Surrogate-model predictions

| crystal | theory | remark | work of separation [J/m²] |
|---|---|---|---|
| Li(110)/WB(110) interface | surrogate r2SCAN+rVV10 | this method has passed no lab check, and failed one on pairs that react | 2.47 |